non-crystalline 62.6Na$_2$O·24.3La$_2$O$_3$·13.1SiO$_2$ | ML-r2SCAN with HSE06's shift (remark: a learned potential made the glass; this method failed a lab check) | predicted Tauc gap: 4.0 eV